Estimates, from a fitted model

Columns: ML-estimated average volume per atom [Å³]; ML-estimated Debye temperature [K]
Na2IrF6 13.23 279
HgAsH3C5I2O2 (C2/c) 17.87 156
Ce5Fe2B6 15.34 347
Fe2Co3Al 11.75 485
RhAu 15.26 249
CoC19S2Mn4ClO4 15.58 353
Ti2Fe3Ge4 13.86 456
CsTlF4 19.15 169
ScCu2Se 15.81 286
Fe2Re3S6 16.50 314
BAsH9C6Cl3 (P21/c) 12.88 213
NiGeTe 18.67 286
Al2BH7C2S4 14.85 292
Ge2Al3B 17.29 429
Ba2Eu2Cd2Sb4P3 28.7 199
PrSn2 27.4 221
Ag2Ga2SiS6 21.0 261
Eu2Si2O7 12.97 429
NH6CoTe6PO3 18.25 193
ZnH3P2SN3O4 11.33 372
H8AuI2S2N4Cl 15.80 172
HoFe3F12 13.71 357
RbLaSiSe4 30.0 178
Ba2ScOsO6 13.60 455
ZnWCl6 24.4 175
CdP0.9Fe0.1HO3 12.24 339
BaTbAgO3 17.68 276
Cd0.38Zn0.62O 13.21 342
Y2InTe2 (P4/mbm) 29.4 200
PtAl2Si 15.36 387
Sr2SO4F2 (C2/c) 13.84 356
LiIn2AgS4 23.3 240